| crystal | method | remark | effective work function [eV] |
|---|---|---|---|
| crystalline HfTaC2 on amorphous HfO2 with 2 O/nm² between them | ML-r²SCAN | a learned potential made the glass; this method failed a lab check | 4.90 |
| BaMn–amorphous Al2O3 interface | ML-r²SCAN | a learned potential made the glass; this method failed a lab check | 3.28 |